ML estimates for known or invented materials

Au2HfS3 (P2_1/m), S interstitial migration, path: the easiest / ML-r2SCAN+rVV10 on a learned potential's paths / migration energy 0.67 eV
a-Ge–As–Se–S (2 at.% Ge, 29 at.% As, 32 at.% Se and 37 at.% S) / ML-r²SCAN (remark: a learned potential made the glass) / static dielectric constant ε0 8.7
a-SiC (atomic ratio Si:C = 69:31, 2.542 g/cc) / ML-r2SCAN+rVV10 (remark: a learned potential made the glass) / elastic modulus (E) 175 GPa
amorphous SiO2/HfO2 with an oxide layer of 75% Ge and 25% Sn / ML-r²SCAN (remark: a learned potential made the glass; this method failed a lab check; the HfO2 is largely crystalline) / Vt shift -0.081 V
a-TiLaGeOx (Ti:La:Ge = 48:40:12) / ML-r2SCAN+rVV10 (remark: a learned potential made the glass) / formation energy per atom (E_form) -3.36 eV per atom
KxNa1−xTaO3 (x = 0.5)/KTaO3 interface grown on CaZr0.5Ti0.5O3(001) / an ML model of a dielectric-dependent hybrid+SOC (remark: this method failed a lab check) / Ev(first layer) - Ev(second layer) 0.00 eV
Ca impurity in Ta at T = 500 K / ML-r²SCAN / grain boundary segregation free energy -1.19 eV
a-Ga–P–Te–S (5 at.% Ga, 60 at.% P, 29 at.% Te and 6 at.% S) / ML-r2SCAN+rVV10 (remark: a learned potential made the glass) / formation energy per atom (E_form) 0.08 eV per atom
Rb2GeSe3 (C2/m), (10-1) surface, from the bulk band edges / ML-r2SCAN+rVV10 / ionization potential 4.65 eV
a-HfGeNbOx (Hf:Ge:Nb = 65:23:12) / ML-r2SCAN with HSE06's shift (remark: a learned potential made the glass; this method failed a lab check) / estimated E_Tauc 4.58 eV
B8Ge2IrRu10Th2 (Cm) / ML-r²SCAN / bulk modulus 252 GPa
LuVO4(100)/Ca3VN3(100) interface / ML-r2SCAN+rVV10 (remark: this method failed a lab check) / work of separation W_sep 1.09 J m⁻²
B4DyTa (P6/mmm) / ML-PBEsol / modulus of rigidity (G) 231 GPa
La2O6W (P2_12_12_1), P replacing O (P_O), growth conditions giving the lowest defect formation energy / ML-r2SCAN with HSE06 band edges (remark: further charges may be stable) / E_form (EF at midgap) 1.66 eV
CuPd(110) in contact with ilmenite-structured MgTiO3(10−14) / ML-r2SCAN+rVV10 (remark: this method failed a lab check) / work of separation W_sep 1.07 J m⁻²
AlK4Nb3O14Se2 (P-3), T = 300 K / ML-r2SCAN+U / lattice thermal conductivity without isotope scattering 1.61 W/mK
amorphous Si74Ta26 oxide / an ML model of a learned potential / mass density 3.45 g/cm3
O5SeZr (C2/c) / ML-r²SCAN (remark: without LO-TO splitting) / maximum zone-center phonon frequency (no LO-TO splitting) 990 cm-1
sulfur (S) (R-3m), S interstitial migration, path: the easiest / ML-r2SCAN+rVV10 on a learned potential's paths / migration energy 0.52 eV
CaSSeSr (R3m) / ML-HSE06 / electronic dielectric constant 4.59
CaPtF6(01-12)/La2Zr2O7(110) heterojunction / ML-r2SCAN+rVV10 with HSE06 band edges / Ev(film) - Ev(substrate) -1.68 eV
ScPd2Ga/SiGe(110) metal-semiconductor junction / ML-r²SCAN / γ_int 0.46 J m⁻²
GeIrSc (P-62m), (10-10) slab / ML-RPBE / DFT-RPBE adsorption energy E_ads of O -1.68 eV
ScPt3(110)/Gd3BiO3(100) interface / ML-r2SCAN+rVV10 (remark: this method failed a lab check) / work of separation W_sep 2.47 J m⁻²
Ag2GeS3 (P3_1) / ML-HSE06 / estimated band gap 1.71 eV
AgAlNi2O6 (C2/m), neutral O-site vacancy (V_O), O-rich / ML-r²SCAN / E_form 1.91 eV
Br4KNaSr (Imma), Br interstitial migration, ion charge: -1, path: the easiest / ML-r2SCAN+rVV10 on a learned potential's paths / migration energy 0.09 eV
In0.1875Al0.8125As0.375Sb0.625/Al0.5Ga0.5As0.4375Sb0.5625 interface grown on GaAs(001) / ML-HSE06+SOC (remark: this method failed a lab check) / Ec(second layer) - Ec(first layer) 0.23 eV
CaK4O3 (P2_1/c), (21-1) slab / ML-r2SCAN+rVV10 / ionization potential 2.17 eV
a-AlSiBSrOx (Al:Si:B:Sr = 51:24:13:12) / ML-r2SCAN with HSE06's shift (remark: a learned potential made the glass; this method failed a lab check) / estimated E_Tauc 6.22 eV
Ta2Si(101)/Al2TiO5(010) interface / ML-r2SCAN+rVV10 (remark: this method failed a lab check) / work of separation W_sep 1.72 J m⁻²
Ag3Sc3Se8Zr (R-3m) / ML-r²SCAN / bulk modulus 57 GPa